Estimates from a network trained on simulations for possibly hypothetical materials.

## titanium nitride (001) on top of copper aluminum oxide (01−12)
ML-r2SCAN+rVV10 results
interfacial spacing d: 2.08 Å

## Os(0001) on TiB(101) (FeB structure)
ML-r2SCAN+rVV10 results
interfacial spacing d: 1.65 Å

## palladium (111) on top of C49-type titanium disilicide (001)
ML-r2SCAN+rVV10 results
interfacial spacing d: 1.72 Å

## calcium (111) on top of lithium metasilicate (100)
ML-r2SCAN+rVV10 results
interfacial spacing d: 2.40 Å

## titanium nitride (001) on top of tetragonal zirconia-type hafnium oxide (101)
ML-r2SCAN+rVV10 results
interfacial spacing d: 1.97 Å

## palladium (001) on top of lanthanum oxide (0001)
ML-r2SCAN+rVV10 results
interfacial spacing d: 1.93 Å

## cadmium (0001) on top of cobalt monosilicide (001)
ML-r2SCAN+rVV10 results
interfacial spacing d: 2.21 Å

## CuZn (110) on top of molybdenum disilicide (001)
ML-r2SCAN+rVV10 results
interfacial spacing d: 1.90 Å

## Mo(110) on Ta-ended Ta2N(0001) (ε-Fe2N structure)
ML-r2SCAN+rVV10 results
interfacial spacing d: 2.28 Å

## beryllium (0001) on top of yttrium monosilicide (010)
ML-r2SCAN+rVV10 results
interfacial spacing d: 2.45 Å

## molybdenum (110) on top of TaN-ended ε-TaN-type tantalum nitride (11−21)
ML-r2SCAN+rVV10 results
interfacial spacing d: 2.00 Å

## lead (111) on top of Al2SiO5 (101)
ML-r2SCAN+rVV10 results
interfacial spacing d: 2.42 Å